{"formula": "CrF6Ge2", "sg": "C2/c, no. 15", "xc": "ML-r²SCAN+U", "effective mass of a hole (m*_h) [mₑ]": 19.5}
{"formula": "CsH4In", "sg": "Pnma, no. 62", "xc": "ML-DFT (r2SCAN)", "effective mass of a hole (m*_h) [mₑ]": 2.94}
{"formula": "silver(II) sulphate (AgSO4)", "sg": "P21/c, no. 14", "xc": "ML-DFT (r2SCAN)", "effective mass of a hole (m*_h) [mₑ]": 3.4}
{"formula": "C22H18CuN2O18Yb2", "sg": "P-1, no. 2", "xc": "ML-r²SCAN+rVV10", "effective mass of a hole (m*_h) [mₑ]": 21.4}
{"formula": "Ba2Ca2P2S", "sg": "I4/mmm, no. 139", "xc": "ML-r²SCAN+rVV10", "effective mass of a hole (m*_h) [mₑ]": 0.65}
{"formula": "F3Na2O2V", "sg": "Pnma, no. 62", "xc": "ML-DFT (r2SCAN)", "effective mass of a hole (m*_h) [mₑ]": 7.0}
{"formula": "BaLaNO3Si", "sg": "Pnma, no. 62", "xc": "ML-DFT (r2SCAN)", "effective mass of a hole (m*_h) [mₑ]": 1.66}
{"formula": "BaCdO2", "sg": "P-4m2, no. 115", "xc": "ML-r²SCAN+U", "effective mass of a hole (m*_h) [mₑ]": 1.49}
{"formula": "AlCdF6Li", "sg": "P-6c2, no. 188", "xc": "ML-r²SCAN+rVV10", "effective mass of a hole (m*_h) [mₑ]": 6.5}
{"formula": "As3B2BeP", "sg": "P31m, no. 157", "xc": "ML-DFT (r2SCAN)", "effective mass of a hole (m*_h) [mₑ]": 0.299}
{"formula": "C13H9HoOTe", "sg": "P21", "xc": "ML-r²SCAN+rVV10", "effective mass of a hole (m*_h) [mₑ]": 4.1}
{"formula": "Ag2B6H12Se3SO28", "sg": "P-1", "xc": "ML-r²SCAN+U", "effective mass of a hole (m*_h) [mₑ]": 21.0}